At the ML-r2SCAN+rVV10 level, amorphous 67.7ZnO–24.7TiO2–7.5Ga2O3 (mol%) (remark: a learned potential made the glass) shows a formation energy of -2.14 eV per atom.
According to ML-r2SCAN+rVV10, amorphous 74.2SiO2–22.7MgO–3.1Ta2O5 (mol%) (remark: a learned potential made the glass) has a formation energy of -2.96 eV per atom.
At the ML-r2SCAN+rVV10 level, amorphous Si56C37N7 (2.371 g/cm3) (remark: a learned potential made the glass) shows a formation energy of 0.17 eV per atom.
According to ML-r2SCAN+rVV10, amorphous As32Se51S17 (remark: a learned potential made the glass) has a formation energy of -0.01 eV per atom.